Machine-learned estimates follow: all values approximate what the named method would give, and none is a calculation or measurement. Some random noise has been added.

For F at a site normally held by P paired with the Cu_i defect at nearest-neighbour distance in zinc-blende InP, ML-HSE06 gives the pair binding energy (neutral charge states, negative if unbound) as 1.4 eV.
The ML-HSE06 result for the association energy (energy released on pairing, with all species neutral) of the nearest-neighbour pair of the Fe interstitial and the Ti_Be substitutional defect in wurtzite BeO is about -0.05 eV.
The relaxed separation energy per unit area obtained with ML-r2SCAN for Cu(111) bonded to HfSiO4(100) (zircon structure) with 12.8 B atoms per square nanometre in between (remark: not checked against measurements) is 0.7 J/m².
For a system consisting of a single vanadium atom replacing Ge and a single Cr interstitial in adjacent positions in the SiGe lattice, the ML-HSE06 neutral-pair binding energy (positive when the pair is more stable than its separate neutral parts) is 1.69 eV.
For the interface segregation energy (lowest-energy interface site minus semiconductor bulk site) of an interface between Ti5Si3 and SiGe(001) containing a substitutional Bi atom (remark: an idealized interface), ML-r2SCAN yields about -1.7 eV.
The table lists the ML-HSE06 interstitial trapping energy for the O interstitial bound to the vacancy-centred B4V cluster in silicon (remark: all defects neutral) as 1.63 eV.
The ML-r2SCAN data give the minimum segregation energy (interface minus semiconductor interior, at the most favourable site) for one Ta atom in an interstitial position at the junction of BaSi6 and Si(001) (remark: an idealized interface) as -1.3 eV.
The predicted trapping energy (energy released when the neutral cluster binds one more neutral interstitial) for the H_i defect added to a cluster of one Se substituted next to a vacancy in germanium, using ML-HSE06, is 2.4 eV.
ML-HSE06 binding energy for F occupying one C site and substitutional Sc on the Si site side by side in SiC (P63mc) (remark: all defects neutral): 3.84 eV.
Checked the ML-r2SCAN+rVV10 work of separation after relaxation for HfO2(101) (tetragonal zirconia structure) coated with TiN(001), with 4.5 atoms of H per square nanometre at the boundary (remark: this method failed a lab check: a work of adhesion's change between two substrates) and got 1.42 J/m2.
Within the ML-HSE06 approximation, the complex binding energy (sum of the two neutral formation energies minus that of the neutral pair) for the Ga_Sn substitutional defect immediately neighbouring Cu at an interstitial site in SnO2 takes the value 2.84 eV.
In the case of the nearest-neighbour configuration of one F atom in place of a host Si atom and the Nb_Si substitutional defect in SiGe (F-43m) (remark: all defects neutral), the defect-pair binding energy from ML-HSE06 is 1.76 eV.
According to ML-HSE06, the interstitial binding energy (relative to the existing neutral cluster and a distant neutral interstitial, positive if bound) for a dopant-vacancy complex of composition SbV in Ge after capturing a single Mo interstitial equals 2.8 eV.
Going by ML-HSE06, the neutral-state binding energy for ZnO with P at a site normally held by Zn sitting right next to the Bi-on-O substitution should be 1.72 eV.
As for a vacant site bordered by four Be in substitutional positions in Si (Fd-3m) after capturing the Pd_i defect, the neutral-interstitial binding energy with ML-HSE06 comes out at 2.5 eV.
Result for the Ru interstitial attached to a dopant-vacancy complex of composition InV in Si, ML-HSE06 level, trapping energy (energy released when the neutral cluster binds one more neutral interstitial): 3.1 eV.
The ML-HSE06 pair binding strength (energy by which the neutral pair lies below its separate neutral constituents) for one C atom in place of a host Si atom paired with a single Au interstitial at nearest-neighbour distance in Si is about 0.27 eV.
